Approximate values from a learned model:

| crystal | symmetry | case | theory | close anti-site pair energy [eV] |
|---|---|---|---|---|
| Cr2O2Te | P4/mmm, tetragonal | Cr_Te–Te_Cr double antisite, charge: 0 | ML-DFT (r2SCAN) | 5.77 |
| Co2Se | Fddd | Se and Co on each other's sites, charge: 0 | ML-DFT (r2SCAN) | 3.24 |